# Learned estimates of DFT results for real and hypothetical materials (not first-principles results)

According to ML-HSE06 hybrid DFT, amorphous antimony-tellurium-selenium-sulfur (22 at.% Sb, 9 at.% Te, 62 at.% Se and 7 at.% S) (remark: a learned potential made the glass) has an estimated E_gap (excl. tail states) of 1.4 eV.
At the ML-HSE06 hybrid DFT level, a-Si18.4Ta11.9La5.8O40.9N23 (remark: a learned potential made the glass) shows an estimated band gap Eg including band-tail states of 3.6 eV.
At the ML-r2SCAN meta-GGA level, a-Al-Sr-Ta-Ti-O (cation ratio Al:Sr:Ta:Ti = 54:23:13:10) (remark: a learned potential made the glass) shows an estimated band gap Eg including band-tail states of 3.7 eV.
At the ML-HSE06 hybrid DFT level, amorphous silicon-arsenic-sulfur (8 at.% Si, 6 at.% As and 86 at.% S) (remark: a learned potential made the glass) shows an estimated E_gap (excl. tail states) of 3.3 eV.
According to ML-HSE06 hybrid DFT, a-Sc-Ti-O (cation ratio Sc:Ti = 60:40) (remark: a learned potential made the glass) has an estimated band gap Eg including band-tail states of 4.3 eV.
According to ML-HSE06 hybrid DFT, amorphous germanium-antimony-tellurium-selenium (25 at.% Ge, 20 at.% Sb, 49 at.% Te and 6 at.% Se) (remark: a learned potential made the glass) has an estimated E_gap (excl. tail states) of 1.3 eV.
According to ML-r2SCAN meta-GGA, amorphous Ta-doped SiO2 (4 cation % Ta) (remark: a learned potential made the glass) has an estimated band gap Eg including band-tail states of 5.0 eV.
At the ML-HSE06 hybrid DFT level, amorphous arsenic-antimony-selenium-sulfur (10 at.% As, 13 at.% Sb, 15 at.% Se and 62 at.% S) (remark: a learned potential made the glass) shows an estimated E_gap (excl. tail states) of 2.2 eV.
At the ML-r2SCAN meta-GGA level, amorphous Si-doped Al2O3 (21 cation % Si) (remark: a learned potential made the glass) shows an estimated band gap Eg including band-tail states of 4.3 eV.
According to ML-r²SCAN+D3, amorphous gallium-germanium-antimony-selenium (8 at.% Ga, 39 at.% Ge, 16 at.% Sb and 37 at.% Se) (remark: a learned potential made the glass) has an estimated E_gap (excl. tail states) of 1.3 eV.
At the ML-r2SCAN meta-GGA level, a-Si-Mg-Sc-O (cation ratio Si:Mg:Sc = 46:39:15) (remark: a learned potential made the glass) shows an estimated band gap Eg including band-tail states of 4.3 eV.
According to ML-r2SCAN meta-GGA, a-Mg-Si-La-O (cation ratio Mg:Si:La = 71:19:10) (remark: a learned potential made the glass) has an estimated band gap Eg including band-tail states of 3.9 eV.
At the ML-HSE06 hybrid DFT level, a-Ga39.3Mg4.9O39.6N16.2 (remark: a learned potential made the glass) shows an estimated band gap Eg including band-tail states of 3.2 eV.
At the ML-r2SCAN meta-GGA level, a-Si17Mg15.7Sc10.9O37.2N19.2 (remark: a learned potential made the glass) shows an estimated band gap Eg including band-tail states of 3.1 eV.
At the ML-HSE06 hybrid DFT level, amorphous Al61Si32Y7 oxynitride with 25% N (remark: a learned potential made the glass) shows an estimated band gap Eg including band-tail states of 4.4 eV.
According to ML-HSE06 hybrid DFT, a-Si-Sc-La-O (cation ratio Si:Sc:La = 72:22:6) (remark: a learned potential made the glass) has an estimated band gap Eg including band-tail states of 5.7 eV.
According to ML-r²SCAN+D3, amorphous silicon-arsenic-antimony-selenium (9 at.% Si, 11 at.% As, 56 at.% Sb and 24 at.% Se) (remark: a learned potential made the glass) has an estimated E_gap (excl. tail states) of 1.1 eV.
At the ML-HSE06 hybrid DFT level, a-Al-La-Si-Ti-O (cation ratio Al:La:Si:Ti = 55:32:8:5) (remark: a learned potential made the glass) shows an estimated band gap Eg including band-tail states of 5.0 eV.
At the ML-r2SCAN meta-GGA level, amorphous Si96Sr4 oxide (remark: a learned potential made the glass) shows an estimated band gap Eg including band-tail states of 4.8 eV.
According to ML-HSE06 hybrid DFT, amorphous Sr-doped SiO2 (24 cation % Sr) (remark: a learned potential made the glass) has an estimated band gap Eg including band-tail states of 5.4 eV.
At the ML-HSE06 hybrid DFT level, amorphous arsenic-antimony-tellurium-selenium (27 at.% As, 6 at.% Sb, 28 at.% Te and 39 at.% Se) (remark: a learned potential made the glass) shows an estimated E_gap (excl. tail states) of 1.7 eV.
At the ML-r2SCAN meta-GGA level, a-Y-Mg-Si-O (cation ratio Y:Mg:Si = 34:34:32) (remark: a learned potential made the glass) shows an estimated band gap Eg including band-tail states of 4.4 eV.
According to ML-HSE06 hybrid DFT, amorphous Al86La14 oxynitride with 18% N (remark: a learned potential made the glass) has an estimated band gap Eg including band-tail states of 4.2 eV.
At the ML-r²SCAN+D3 level, amorphous tantalum-arsenic-tellurium-selenium (11 at.% Ta, 37 at.% As, 17 at.% Te and 35 at.% Se) (remark: a learned potential made the glass) shows an estimated E_gap (excl. tail states) of 1.4 eV.
According to ML-r2SCAN meta-GGA, a-Si-Y-Mg-O (cation ratio Si:Y:Mg = 60:31:9) (remark: a learned potential made the glass) has an estimated band gap Eg including band-tail states of 4.7 eV.
At the ML-r2SCAN meta-GGA level, a-Ta17.6Al15.7Sc4.1O40N22.5 (remark: a learned potential made the glass) shows an estimated band gap Eg including band-tail states of 2.7 eV.
At the ML-r²SCAN+D3 level, amorphous arsenic-antimony-selenium (27 at.% As, 33 at.% Sb and 40 at.% Se) (remark: a learned potential made the glass) shows an estimated E_gap (excl. tail states) of 1.3 eV.
According to ML-HSE06 hybrid DFT, amorphous Y/Sr-doped SiO2 (19 cation % Y and 2 cation % Sr) (remark: a learned potential made the glass) has an estimated band gap Eg including band-tail states of 5.9 eV.
At the ML-HSE06 hybrid DFT level, amorphous Si-doped Sc2O3 (23 cation % Si) (remark: a learned potential made the glass) shows an estimated band gap Eg including band-tail states of 5.3 eV.
At the ML-r²SCAN+D3 level, amorphous germanium-silicon-antimony-tellurium (12 at.% Ge, 9 at.% Si, 42 at.% Sb and 37 at.% Te) (remark: a learned potential made the glass) shows an estimated E_gap (excl. tail states) of 1.0 eV.
At the ML-HSE06 hybrid DFT level, amorphous arsenic-tellurium-selenium (27 at.% As, 45 at.% Te and 28 at.% Se) (remark: a learned potential made the glass) shows an estimated E_gap (excl. tail states) of 1.5 eV.
At the ML-HSE06 hybrid DFT level, amorphous titanium-gallium-germanium-tellurium (7 at.% Ti, 4 at.% Ga, 72 at.% Ge and 17 at.% Te) (remark: a learned potential made the glass) shows an estimated E_gap (excl. tail states) of 1.5 eV.